Q: What does ML-r2SCAN and r2SCAN+rVV10 give for rhombohedral RbBiSe2 [R-3m]?
A: The static dielectric constant is 37.2.

Q: What does ML-r2SCAN+U, with HSE06's ε∞ give for LiAc2CrCo2O9 [P21]?
A: The static dielectric constant is 28.5.